{"formula": "fcc rhodium(100) on cubic indium oxide (100)", "xc": "ML-r²SCAN+rVV10 with HSE06 band edges", "remark": "this method failed a lab check", "electron barrier [eV]": 0.01}
{"formula": "cubic erbium antimonide (100) on orthorhombic bismuth vanadate (010)", "xc": "ML-r²SCAN+rVV10 with HSE06 band edges", "remark": "this method failed a lab check; 4f levels left out", "electron barrier [eV]": 0.25}
{"formula": "cubic yttrium monoselenide (100) on monoclinic boron carbide (010)", "xc": "ML-r²SCAN+rVV10 with HSE06 band edges", "remark": "this method failed a lab check", "electron barrier [eV]": 2.28}
{"formula": "1T-PdTe₂(0001) on rhombohedral iridium trifluoride (101̄4)", "xc": "ML-r²SCAN+rVV10 with HSE06 band edges", "remark": "this method failed a lab check", "electron barrier [eV]": 2.34}
{"formula": "tetragonal tantalum dioxide (100) on cubic Mg₃NF₃(100)", "xc": "ML-r²SCAN+rVV10 with HSE06 band edges", "remark": "this method failed a lab check", "electron barrier [eV]": 2.17}
{"formula": "cubic MgAu(110) on β-BaCu₄S₃(010)", "xc": "ML-r²SCAN+rVV10 with HSE06 band edges", "remark": "this method failed a lab check", "electron barrier [eV]": 0.04}
{"formula": "Pm-3m AuZn(110) on I41/a CaWO4(101)", "xc": "ML-r²SCAN+rVV10 with HSE06 band edges", "remark": "this method failed a lab check", "electron barrier [eV]": 2.01}
{"formula": "hexagonal zirconium(0001) on tetragonal Ag₂BaGeS₄(001)", "xc": "ML-r²SCAN+rVV10 with HSE06 band edges", "remark": "this method failed a lab check", "electron barrier [eV]": 0.70}
{"formula": "Fm-3m Au(100) on Pmc21 AlInN2(010) [wurtzite (10-10)]", "xc": "ML-r²SCAN+rVV10 with HSE06 band edges", "remark": "this method failed a lab check", "electron barrier [eV]": 1.07}
{"formula": "fcc platinum(110) on half-Heusler YNiSb(100)", "xc": "ML-r²SCAN+rVV10 with HSE06 band edges", "remark": "this method failed a lab check", "electron barrier [eV]": 0.28}
{"formula": "cubic SrPd₂(111) on orthorhombic disilicon dinitride oxide (010)", "xc": "ML-r²SCAN+rVV10 with HSE06 band edges", "remark": "this method failed a lab check", "electron barrier [eV]": 3.59}
{"formula": "orthorhombic copper monotelluride (001) on orthorhombic barium disilicate (100)", "xc": "ML-r²SCAN+rVV10 with HSE06 band edges", "remark": "this method failed a lab check", "electron barrier [eV]": 4.98}
{"formula": "hexagonal scandium diboride (0001) on orthorhombic OsAs₂(010)", "xc": "ML-r²SCAN+rVV10 with HSE06 band edges", "remark": "this method failed a lab check", "electron barrier [eV]": 0.15}
{"formula": "Fm-3m Au(100) on Fm-3m KI(100)", "xc": "ML-r²SCAN+rVV10 with HSE06 band edges", "remark": "this method failed a lab check", "electron barrier [eV]": 2.42}
{"formula": "cubic TmAu(111) on orthorhombic germanium monosulfide (100)", "xc": "ML-r²SCAN+rVV10 with HSE06 band edges", "remark": "this method failed a lab check; 4f levels left out", "electron barrier [eV]": 0.53}
{"formula": "bcc potassium(100) on tetragonal Zr₃GeO₈(001)", "xc": "ML-r²SCAN+rVV10 with HSE06 band edges", "remark": "this method failed a lab check", "electron barrier [eV]": 0.78}
{"formula": "P63/mmc Hf(10-11) on Fd-3m Ge(100)", "xc": "ML-r²SCAN+rVV10 with HSE06 band edges", "remark": "this method failed a lab check", "electron barrier [eV]": 0.55}
{"formula": "P42/mnm MoO2(100) on F-43m VFeSb(100)", "xc": "ML-r²SCAN+rVV10 with HSE06 band edges", "remark": "this method failed a lab check", "electron barrier [eV]": 0.78}
{"formula": "hexagonal Hf₅Al₃N(101̄0) on cubic argon(110)", "xc": "ML-r²SCAN+rVV10 with HSE06 band edges", "remark": "this method failed a lab check", "electron barrier [eV]": 3.65}
{"formula": "α2-Ti₃Al(0001) on tetragonal tin monoxide (001)", "xc": "ML-r²SCAN+rVV10 with HSE06 band edges", "remark": "this method failed a lab check", "electron barrier [eV]": -0.14}
{"formula": "cubic scandium trialuminide (111) on tetragonal Ga₂AsP(001) [zincblende (100)]", "xc": "ML-r²SCAN+rVV10 with HSE06 band edges", "remark": "this method failed a lab check", "electron barrier [eV]": 1.13}
{"formula": "Fm-3m Pt(110) on Pnna GeAsSe(001)", "xc": "ML-r²SCAN+rVV10 with HSE06 band edges", "remark": "this method failed a lab check", "electron barrier [eV]": 1.13}
{"formula": "tetragonal tantalum arsenide (101) on hexagonal BaAgSb(101̄0)", "xc": "ML-r²SCAN+rVV10 with HSE06 band edges", "remark": "this method failed a lab check", "electron barrier [eV]": 0.52}
{"formula": "CsCl-type NdHg(100) on indium monoselenide (0001) [P6₃/mmc]", "xc": "ML-r²SCAN+rVV10 with HSE06 band edges", "remark": "this method failed a lab check; 4f levels left out", "electron barrier [eV]": 0.68}